Machine-learning estimates, not calculations

P63/mcm Y5Si3(0001) on R3m Sb2TeSe2(0001)
functional: surrogate r2SCAN+rVV10
remark: this method failed a lab check: work of separation
interfacial work of separation: 2.29 J/m^2

tetragonal MnIr(110)/hexagonal Ta3AlC2(0001) interface
functional: surrogate r2SCAN+rVV10
interfacial work of separation: 5.26 J/m^2

P-3m1 PtSe2(0001) on Fm-3m HfC(100)
functional: surrogate r2SCAN+rVV10
interfacial work of separation: 0.88 J/m^2

I4/mmm Pt2Si(100) on I-42d CdGeAs2(100)
functional: surrogate r2SCAN+rVV10
remark: this method failed a lab check: work of separation
interfacial work of separation: 1.82 J/m^2

tetragonal Mo5Si3(100)/tetragonal KAlF4(001) interface
functional: surrogate r2SCAN+rVV10
remark: this method failed a lab check: work of separation
interfacial work of separation: 0.61 J/m^2

P63/mmc TiSe(10-10) on P-3m1 SnSe2(0001)
functional: surrogate r2SCAN+rVV10
remark: this method failed a lab check: work of separation
interfacial work of separation: 0.29 J/m^2

Sr(001) coating on ζ-Fe2N-structured Mo2C(101)
functional: surrogate r2SCAN+rVV10
remark: this method has passed no lab check, and failed one on pairs that react
interfacial work of separation: 1.92 J/m^2

fluorite-type PtIn2(110)/L12 VIr3(100) interface
functional: surrogate r2SCAN+rVV10
interfacial work of separation: 3.64 J/m^2

half-Heusler LiZnN(110)/cubic ZrO2(110) interface
functional: surrogate r2SCAN+rVV10
interfacial work of separation: 2.86 J/m^2

orthorhombic PtSi(100)/orthorhombic ScGe(010) interface
functional: surrogate r2SCAN+rVV10
interfacial work of separation: 2.63 J/m^2

Sr(001) on SnO2(101) (rutile structure)
functional: surrogate r2SCAN+rVV10
remark: this method failed a lab check: a work of adhesion's change between two substrates
interfacial work of separation: 2.96 J/m^2

fluorite-type PtIn2(110)/orthorhombic ThSe2(100) interface
functional: surrogate r2SCAN+rVV10
remark: this method failed a lab check: work of separation
interfacial work of separation: 0.71 J/m^2

cubic LaSe(100)/trigonal BeF2(10-11) interface
functional: surrogate r2SCAN+rVV10
remark: this method failed a lab check: work of separation
interfacial work of separation: 0.96 J/m^2

A15 Nb3Au(100)/chalcopyrite CaGeN2(001) interface
functional: surrogate r2SCAN+rVV10
remark: this method failed a lab check: work of separation
interfacial work of separation: 3.94 J/m^2

cubic NiAl(110)/TaN(10-11) [P-62m] interface
functional: surrogate r2SCAN+rVV10
interfacial work of separation: 2.67 J/m^2

hexagonal WC(10-10)/cubic Xe(100) interface
functional: surrogate r2SCAN+rVV10
remark: this method failed a lab check: work of separation
interfacial work of separation: 0.34 J/m^2

cubic GaP(100)/cubic AlAs(110) interface
functional: surrogate r2SCAN+rVV10
interfacial work of separation: 1.08 J/m^2

I-42d SiO2(001) on Pnma SrY2O4(001)
functional: surrogate r2SCAN+rVV10
interfacial work of separation: 2.06 J/m^2

cubic LaMg2(111)/orthorhombic HfSi2(010) interface
functional: surrogate r2SCAN+rVV10
interfacial work of separation: 2.65 J/m^2

hexagonal NbSi2(0001)/cubic NdSe(100) interface
functional: surrogate r2SCAN+rVV10
interfacial work of separation: 1.92 J/m^2

Cmcm Nb2B3(010) on Fm-3m PbTe(110)
functional: surrogate r2SCAN+rVV10
remark: this method failed a lab check: work of separation
interfacial work of separation: 1.82 J/m^2

Pm-3m LaB6(111) on P63/mmc Ti2AlN(0001)
functional: surrogate r2SCAN+rVV10
interfacial work of separation: 3.99 J/m^2

cubic SiC2N4(100)/cubic Li2AgSb(100) interface
functional: surrogate r2SCAN+rVV10
interfacial work of separation: 1.49 J/m^2

P63/mmc Hf2S(0001) on P4/nmm Ta2Se(001)
functional: surrogate r2SCAN+rVV10
interfacial work of separation: 1.97 J/m^2

hexagonal TiB2(0001)/orthorhombic HfSi(110) interface
functional: surrogate r2SCAN+rVV10
interfacial work of separation: 3.89 J/m^2

cubic Ag3PO4(100)/tetragonal SnF4(001) interface
functional: surrogate r2SCAN+rVV10
interfacial work of separation: 0.45 J/m^2

Zn(0001) coating on CuAl2-structured Ni2B(112)
functional: surrogate r2SCAN+rVV10
remark: this method has passed no lab check, and failed one on pairs that react
interfacial work of separation: 3.11 J/m^2

A15 Nb3Te(111)/bcc Mo(110) interface
functional: surrogate r2SCAN+rVV10
interfacial work of separation: 4.05 J/m^2

rhombohedral Bi(0001)/rhombohedral NaTmS2(10-14) interface
functional: surrogate r2SCAN+rVV10
remark: this method failed a lab check: work of separation
interfacial work of separation: 0.36 J/m^2

cubic SrPd2(111)/cubic BaNbO3(100) interface
functional: surrogate r2SCAN+rVV10
interfacial work of separation: 1.42 J/m^2

Mg(0001) on Sr-ended SrHfO3(010) (orthorhombic perovskite structure)
functional: surrogate r2SCAN+rVV10
remark: this method failed a lab check: a work of adhesion's change between two substrates
interfacial work of separation: 0.73 J/m^2

tetragonal FePt(001)/L12 ScRh3(100) interface
functional: surrogate r2SCAN+rVV10
interfacial work of separation: 6.03 J/m^2